Estimated by a model fitted to DFT

| Formula | Case | Method | Remark | Transition level below conduction band (+1/0) [eV] |
|---|---|---|---|---|
| cubic boron arsenide | Hf-Ta pair (HfB–TaB) | ML-estimated HSE | shallow levels aren't counted | 0.02 |